Estimated by a model fitted to DFT

crystal	theory	remark	work of separation [J/m²]
face-centered cubic Al (100)/cubic LuS (100)	ML-estimated r²SCAN+rVV10	-	1.42
Fm-3m Th(100) on Pm-3n Mo3Si(111)	ML-estimated r²SCAN+rVV10	-	3.63
cubic ZnAl2O4 (110)/α-Ge3N4 (10-10)	ML-estimated r²SCAN+rVV10	-	2.93
tetragonal TaRu (110)/SiO2 (001) [I-42d]	ML-estimated r²SCAN+rVV10	this method failed a lab check: work of separation	2.88
tetragonal VNi3 (112)/tetragonal YSi2 (103)	ML-estimated r²SCAN+rVV10	-	3.38
β-ThCl4 (001)/tetragonal Sr2TiO4 (001)	ML-estimated r²SCAN+rVV10	-	0.85
CrSi2-type TaGe2 (10-10)/cubic VH2 (111)	ML-estimated r²SCAN+rVV10	-	2.26
TiSi2 (010) [Fddd]/trigonal BaMg2Bi2 (0001)	ML-estimated r²SCAN+rVV10	this method failed a lab check: work of separation	1.57
P-6m2 NbN(10-12) on Fdd2 Ba3P4(010)	ML-estimated r²SCAN+rVV10	this method failed a lab check: work of separation	1.95
C49-type TiSi2 (010)–W (110) interface	ML-estimated r²SCAN+rVV10	this method has passed no lab check, and failed one on pairs that react	5.18
D8m W5Si3 (110)/cubic LaPb3 (110)	ML-estimated r²SCAN+rVV10	-	2.36
P-6m2 MoP(10-10) on P63/mmc ZrNi3(10-10)	ML-estimated r²SCAN+rVV10	-	4.07